Surrogate-model predictions

We ran ML-predicted r²SCAN on Pd migration by the interstitial mechanism in GeO2 [P42/mnm] (rutile, charge +2) and found that its migration barrier is 1.01 eV.

When N migration by the vacancy mechanism in ZnS [F-43m] (zinc-blende, on S's site, paired with a vacancy of S, charge +1) is calculated with estimated r²SCAN, the migration barrier is 1.99 eV.

When diffusion of carbon-site hafnium via carbon vacancies in 4H-SiC [P63mc] (q=+2) is calculated with surrogate HSE06, the migration barrier is 5.66 eV.

We ran ML-predicted r²SCAN on Sc migration by the interstitial mechanism in ZnSe [F-43m] (zinc-blende, charge +1) and found that its migration barrier is 1.08 eV.

We ran ML-r²SCAN on Au migration by the interstitial mechanism in Al2O3 [R-3c] (corundum, charge +2) and found that its migration barrier is 1.96 eV.

We ran ML-estimated r²SCAN on diffusion of interstitial hafnium in tetragonal ZrO2 [P42/nmc] (q=+2) and found that its migration barrier is 2.02 eV.

We ran estimated r²SCAN on Ge migration by the interstitial mechanism in InP [F-43m] (zinc-blende, charge 0) and found that its migration barrier is 0.77 eV.

We ran surrogate r²SCAN on Cd migration by the vacancy mechanism in In2O3 [Ia-3] (bixbyite, on In's site, paired with a vacancy of In, charge -4) and found that its migration barrier is 2.05 eV.